Estimated by a model fitted to DFT

formula	functional	remark	work of separation W_sep [J/m^2]
MgCu2-type ZrW2(100)/orthorhombic MoGe2(101) interface	ML-estimated r2SCAN+rVV10	-	4.61
rhombohedral As(0001)/tetragonal Hf3Ge2(110) interface	ML-estimated r2SCAN+rVV10	-	2.16
monoclinic As2Te3(100)/tetragonal BaTiO3(100) interface	ML-estimated r2SCAN+rVV10	-	0.31
I4/mcm Pt3Ge(112) on P4/nmm CaHBr(001)	ML-estimated r2SCAN+rVV10	this method failed a lab check: work of separation	0.43
Pm-3m TiRu(110) on Fm-3m Ag(110)	ML-estimated r2SCAN+rVV10	-	2.67
body-centered cubic Ta(100)/hexagonal SrAg5(10-10) interface	ML-estimated r2SCAN+rVV10	-	2.85
cubic RuAl(110)/monoclinic As2Te3(100) interface	ML-estimated r2SCAN+rVV10	this method failed a lab check: work of separation	1.04
fluorite-type PtIn2(111)/cubic MgPd(110) interface	ML-estimated r2SCAN+rVV10	-	1.76
cubic ZrIr3(100)/monoclinic Ni3Sn4(001) interface	ML-estimated r2SCAN+rVV10	-	4.58
cubic ScB12(110)/hexagonal Ti2GaC(0001) interface	ML-estimated r2SCAN+rVV10	-	5.61
Fm-3m Co2FeAl(110) on Pnma CsPbBr3(010)	ML-estimated r2SCAN+rVV10	this method failed a lab check: work of separation	1.04
cubic Ca(110)/fcc Cu(110) interface	ML-estimated r2SCAN+rVV10	-	2.34
hexagonal Pd2Ge(10-10)/cubic Tl2PtCl6(100) interface	ML-estimated r2SCAN+rVV10	this method failed a lab check: work of separation	0.72
hexagonal ZnS(10-10)/orthorhombic CuSbS2(001) interface	ML-estimated r2SCAN+rVV10	-	0.61
orthorhombic ZrPtGe(100)/cubic MgAu(111) interface	ML-estimated r2SCAN+rVV10	-	2.71
bct In(001)/TiSi2(010) [Cmcm] interface	ML-estimated r2SCAN+rVV10	-	1.9